Output of a DFT surrogate for known or invented materials (not simulated directly)

Compound	Space group	Case	Method	Remark	Transition level ε(0/−) measured from the VBM [eV]
Cu2CdGeSe3S	Cm	interstitial H atom	ML-DFT-HSE06	further charges may be stable	1.1
RbCdGeAs2	P-1	As antisite on the Cd site	ML-r2SCAN with HSE06 band edges	further charges may be stable	0.9
ordered ZnSiSb0.5As1.5	C2	Sb vacancy	ML-DFT-HSE06	further charges may be stable	0.4
Ca2BiF	P21/c	S at the F position	ML-DFT-HSE06	further charges may be stable	0.2
NaScTi2O6	R3	interstitial H atom	ML-r2SCAN with HSE06 band edges	further charges may be stable	4.5
ordered AcBi3Te2.4S3.6	P21/m	N at the S position	ML-DFT-HSE06	further charges may be stable	0.0
ordered Ta1.5Nb1.5N5	C2/c	N vacancy	ML-DD-RSH-CAM	further charges may be stable	2.0
LuNbO4	I41/a	Mn at the Nb position	ML-DFT-HSE06	further charges may be stable	1.9
wurtz-stannite Ag2ZnSiS4	-	P at the S position	ML-DFT-HSE06	further charges may be stable	1.1
Al2AsP	P-4m2	C on As's site	ML-DFT-HSE06	further charges may be stable	0.0
PtP2O6	Pmna	Al at the O position	ML-DFT-HSE06	further charges may be stable	2.4
BaZnSnSe4	Fdd2	Zn antisite on the Ba site	ML-DFT-HSE06	further charges may be stable	2.1